Machine-learning estimates, not calculations

At the ML-estimated HSE06 level, Fe on Zr's site next to interstitial Cu in monoclinic ZrO2 in P21/c shows an E_b (energy released on pairing) for E_F at midgap of 0.87 eV.

At the ML-HSE06 level, Be on B's site next to Y on B's site in cubic BAs in F-43m shows an E_b (energy released on pairing) for (Be_B-Y_B) (q = -1) from Be_B (q = -1) + Y_B (q = 0) of 0.05 eV.